Output of a DFT surrogate for possibly hypothetical materials (not first-principles results)

Formula & Space group & System & Theory & Remark & Result \\
\hline
LiS$_2$TlZn & I$\bar{4}$m2, tetragonal & - & ML-DFT-HSE06 & - & estimated bandgap 2.40 eV \\
Mn5Zn3Ge2Se10 & P-1 & - & ML-DFT-HSE06 & - & high-frequency dielectric constant ε$_∞$ 7.47 \\
1L-ZrSe$_2$ supported on TiC (100) & - & - & ML-r2SCAN+rVV10 with HSE06 band edges & this method failed a lab check & φ$_{Bn}$ 0.25 eV \\
Ag$_2$CaHfO$_6$Si & C2, monoclinic & Ag monovacancy (VAg) & ML-r2SCAN with HSE06 band edges & further charges may be stable & (0/1−) acceptor level above the valence band 0.88 eV \\
CoF$_6$NiSr & P$\bar{3}$1c, trigonal & - & ML-r2SCAN+U & - & shear elastic modulus 26.9 GPa \\
Bi (0001) coating on SrO-terminated SrTiO$_3$ (001) (cubic perovskite structure) & - & - & ML-r2SCAN+rVV10 with HSE06 band edges & - & φ$_{Bn}$ 2.10 eV \\
(0001)-oriented Al$_2$B$_6$Sc surface & P6/mmm, hexagonal & - & ML-r2SCAN+rVV10 & - & surface energy 1.76 J/m² \\
NaO$_3$Ta & P4/mbm, tetragonal & - & ML-DFT-r2SCAN & without LO-TO splitting & highest-frequency Γ mode without LO–TO splitting 902 cm^-1 \\